# Values estimated by a neural network for known or invented materials (not first-principles results)

Ba3Sc2Si3O12 [Ia-3d], neutral O vacancy, O-rich
functional: ML-r²SCAN
unrelaxed E_form: 6 eV